Estimated by a model fitted to DFT

At the surrogate HSE06 level, the Sn-on-Ga substitution in the first coordination shell of the Cu_i defect in zinc-blende GaSb shows a binding energy (positive if they attract) (Fermi level at the valence band's top) of -0.24 eV.
At the estimated r2SCAN level, Te-site O with an adjacent Te vacancy with charge 0 in zinc-blende ZnTe shows an energy barrier for diffusion (excluding formation) of 2.03 eV.